Estimates for ideal, clean interfaces

| formula | method | remark | work of separation [J/m²] |
|---|---|---|---|
| cubic gallium nitride (110) with a tetragonal chromium dioxide (110) overlayer | ML-predicted r2SCAN+rVV10 | this method failed a lab check: work of separation | 1.37 |
| cubic CoGa(110) with a hexagonal lanthanum(0001) overlayer | ML-predicted r2SCAN+rVV10 | - | 2.8 |
| Fd-3m Fe3O4(100) on Pm-3m NbO(100) | ML-predicted r2SCAN+rVV10 | - | 3.71 |
| orthorhombic Ag2GeS3(100) with a tetragonal copper gallium sulfide (101) overlayer | ML-predicted r2SCAN+rVV10 | - | 0.57 |
| orthorhombic CsS(011) with a body-centered cubic molybdenum(100) overlayer | ML-predicted r2SCAN+rVV10 | this method failed a lab check: work of separation | 1.81 |
| hexagonal molybdenum mononitride (11-20) with an orthorhombic Cu3Sn(100) overlayer | ML-predicted r2SCAN+rVV10 | - | 2.79 |
| orthorhombic yttrium chromite (100) with a hexagonal tantalum diboride (10-11) overlayer | ML-predicted r2SCAN+rVV10 | this method failed a lab check: work of separation | 1.74 |
| C2/m Ni3Sn4(20-1) on Fm-3m Au(110) | ML-predicted r2SCAN+rVV10 | - | 2.2 |
| calcium ferrite-type strontium indate (101) with a rhombohedral diyttrium carbide (0001) overlayer | ML-predicted r2SCAN+rVV10 | this method failed a lab check: work of separation | 2.95 |
| P6/mmm YCu5(10-10) on P3121 BaZnO2(0001) | ML-predicted r2SCAN+rVV10 | this method failed a lab check: work of separation | 1.82 |
| orthorhombic cobalt sulfarsenide (010) with a FeSi-type PdGa(100) overlayer | ML-predicted r2SCAN+rVV10 | this method failed a lab check: work of separation | 1.28 |
| MoSi2-type OsAl2(110) with a cubic FeCo(110) overlayer | ML-predicted r2SCAN+rVV10 | this method failed a lab check: work of separation | 3.87 |
| WSi-terminated pentatungsten trisilicide (110) with a lead(111) overlayer | ML-predicted r2SCAN+rVV10 | this method has passed no lab check, and failed one on pairs that react | 2.12 |
| tetragonal Zr2Ni(101) with a bct indium(001) overlayer | ML-predicted r2SCAN+rVV10 | - | 2.6 |
| Fd-3m PrPt2(100) on Fm-3m RbBr(100) | ML-predicted r2SCAN+rVV10 | this method failed a lab check: work of separation | 0.54 |
| cubic Ca3BiN(110) with a cubic hafnium nitride (100) overlayer | ML-predicted r2SCAN+rVV10 | this method failed a lab check: work of separation | 0.63 |
| hexagonal vanadium diboride (10-12) with a cubic trivanadium silicide (100) overlayer | ML-predicted r2SCAN+rVV10 | - | 4.53 |
| cubic lithium iodide (111) with a trigonal hafnium disulfide (0001) overlayer | ML-predicted r2SCAN+rVV10 | - | 0.28 |
| tetragonal diplatinum silicide (101) with a hexagonal Zr5Si3(0001) overlayer | ML-predicted r2SCAN+rVV10 | - | 3.51 |
| yttrium monosilicide (111) with a calcium(111) overlayer | ML-predicted r2SCAN+rVV10 | this method has passed no lab check, and failed one on pairs that react | 1.44 |
| hexagonal niobium disilicide (0001) with a full-Heusler Co2FeAl(111) overlayer | ML-predicted r2SCAN+rVV10 | - | 4.36 |
| zinc-blende silver iodide (100) with a hexagonal sodium antimonide (0001) overlayer | ML-predicted r2SCAN+rVV10 | - | 0.65 |
| nickel disilicide (110) with a molybdenum(110) overlayer | ML-predicted r2SCAN+rVV10 | this method has passed no lab check, and failed one on pairs that react | 4.35 |
| tetragonal Mo3B2(100) with a hexagonal niobium gallium carbide (0001) overlayer | ML-predicted r2SCAN+rVV10 | - | 5.36 |